# A fitted model's guesses for materials that may not exist

[ML-r2SCAN with HSE06's shift] In15Ge20As29Te36 glass (remark: a learned potential made the glass; this method failed a lab check): estimated E_g (Tauc) = 0.56 eV
[ML-DFT-r2SCAN] Zr4BN (Cmmm), (100) slab: vacuum work function = 3.65 eV
[ML-DFT-r2SCAN] Ni3RhZn4 (Pmmm), (112) slab: vacuum work function = 4.78 eV
[ML-DFT-r2SCAN] V2Pt3Al (P4/mmm): ΔH_f = -0.79 eV/atom
[ML-r2SCAN+rVV10] Ru(11-20)/single-layer antimonene contact: unrelaxed separation energy per unit area = 4.67 J/m²
[ML-DFT-r2SCAN] amorphous Al79Si21 oxide (remark: a learned potential made the glass): formation energy = -3.07 eV/atom
[ML-DFT-r2SCAN] BRh2S4 (R-3m): ΔH_f = -0.46 eV/atom
[ML-r2SCAN+rVV10] Al0.52Si0.48O1.376N0.243 glass (remark: a learned potential made the glass): Young's modulus (Y) = 127 GPa